# Surrogate-model predictions for known or invented materials (not first-principles results)

- rhombohedral Be4B6O12Se (No. 161): ML-r²SCAN clamped-ion permittivity ε∞ computed with the r2SCAN functional 3.08
- orthorhombic Bi2O2Te (No. 38): ML-HSE estimated band gap 0.71 eV
- orthorhombic LiVWO6 (No. 74): ML-HSE estimated band gap 3.17 eV
- orthorhombic LiOs5Al6 (No. 65): ML-r²SCAN shear modulus 118 GPa
- Sc2Ga3Cs7 (C2/m), (20-3) surface: ML-r²SCAN surface energy σ 0.13 J/m²
- Hf2Si on β-Ga2O3(100): ML-r²SCAN γ_int -2.87 J/m²
- tetragonal CaMnTc2O6(001) (No. 137), from the bulk band edges: ML-r2SCAN+U ionization potential 3.88 eV
- amorphous Ge40Se57Te3: ML-r2SCAN+rVV10 (remark: a learned potential made the glass) Young's modulus E 21.4 GPa